rhombohedral In27Bi24S4 [R3, #146] by ML-r2SCAN+rVV10 → bulk modulus K 34 GPa
amorphous Zn0.6Sc0.4O1.2/monolayer MoS2 heterojunction by ML-r2SCAN with hybrid band edges (remark: a learned potential made the glass; this method failed a lab check) → conduction band offset (CBO, barrier for electrons) 1.7 eV
Mg4SnP2Se2S [Pmc21] by ML-r2SCAN+rVV10 (remark: without LO-TO splitting) → highest optical phonon frequency at Γ 396 1/cm
orthorhombic Th4AlSe2 [Cmcm, #63] by ML-r2SCAN meta-GGA → electron-phonon resistivity at 300 K 77 uOhm cm
Mg16Zr15TiN32 [P-4m2], (112) surface by ML-r2SCAN meta-GGA → specific surface energy 2.0 J m-2
orthorhombic La3GaO6(010) slab [Cmc2_1, #36] by ML-r2SCAN meta-GGA → specific surface energy 1.1 J m-2
CsNaSi2O5 [Pna21], O vacancy by ML-r2SCAN with HSE06 band edges (remark: further charges may be stable) → E(+1/0) - E_VBM 2.9 eV
tetragonal RbGaTe2(001) slab [I4/mcm, #140] by ML-r2SCAN+rVV10 → VBM depth below vacuum 3.8 eV
tetragonal Sr4ScO5 [I4/m, #87] by ML-r2SCAN meta-GGA → estimated E_gap 0.0 eV
CaMnO3(100)/AlSb(110) by ML-r2SCAN+rVV10 with HSE06 band edges → ΔE_v (film relative to the substrate) -1.8 eV
beta-wolfram, dilute Ta solute by ML-r2SCAN meta-GGA → enthalpy of solution from the pure element -0.1 eV
monoclinic CoNbVO6 [P2_1/m, #11] by ML-HSE06 hybrid DFT → estimated E_gap 3.0 eV
Mg(0001) on Mo2C(110) (ζ-Fe2N structure) by ML-r2SCAN+rVV10 (remark: this method failed a lab check) → ideal work of separation (W_sep) 2.7 J m-2
rhombohedral MoSb6O12 [R-3, #148], temperature: 300 by ML-r2SCAN meta-GGA → r2SCAN-BTE orientationally averaged lattice thermal conductivity at 300 K in the isotopically pure limit 1.6 W/mK
amorphous Dy0.7Si0.3O1.65/InGaAs2 heterojunction by ML-r2SCAN with hybrid band edges (remark: a learned potential made the glass; this method failed a lab check; 4f levels left out) → conduction band offset (CBO, barrier for electrons) 3.2 eV
tetragonal CaB2C2 [I4/mcm, #140], O replacing C (O(C)) by ML-r2SCAN with HSE06 band edges (remark: further charges may be stable) → E(+1/0) - E_VBM 1.0 eV